ML-r2SCAN meta-GGA predicts that the (001) surface plane of MgZr2N3 (magnesium zirconium nitride) (space group Pnma) has an electron work function of 2.29 eV.
ML-r2SCAN+U gives the phosphorus–scandium anti-site defect pair in Sc2PGa5 (space group C2/c) (charge: 0) a ΔE for site exchange of a nearby atom pair of 3.15 eV.
ML-r2SCAN meta-GGA gives the Ca-Mg-Rh compound CaMgRh (space group P-62m) an estimated energy band gap of 0.00 eV.
ML-r2SCAN+rVV10 with HSE06 band edges predicts that rhombohedral RbHoS2(0001) with a trigonal Ge2As2Te5(0001) overlayer (remark: 4f levels left out) has an Ev(Ge2As2Te5) - Ev(RbHoS2) of -0.16 eV.
ML-r2SCAN+rVV10 gives the Pd(001)–Sn-ended orthorhombic perovskite-structured SrSnO3(010) interface (remark: this method failed a lab check) an interfacial cleavage energy of 1.85 J m-2.
ML-r2SCAN meta-GGA gives the (110) surface plane of Sn-Ga-Al compound Sn2GaAl (space group Fm-3m) an electron work function of 4.23 eV.
ML-r2SCAN with hybrid band edges predicts that the Zr2Nd2O7/ML WSe2 heterojunction (remark: a learned potential made the glass; this method failed a lab check; 4f levels left out) has a ΔEc (barrier for electrons) of 2.39 eV.
ML-r2SCAN meta-GGA predicts that an amorphous SiO2/HfO2 stack with an oxide layer whose cations are 50% barium and 50% ytterbium (remark: a learned potential made the glass; this method failed a lab check; the HfO2 is largely crystalline) has a threshold voltage shift ΔVth of -0.917 V.